Rough figures, taken from calculations and perturbed at random

approximate r2SCAN predicts that mobile interstitial P in the -1 charge state in rock-salt MgO has an energy barrier for diffusion (excluding formation) (in all three dimensions) of 1.44 eV.
approximate HSE06 gives C on the Si site next to C at a Si site in β-Si3N4 (remark: C_Si–C_Si(-4) may not be converged) a location of ε(-2/-4) above the valence band edge of 4.64 eV.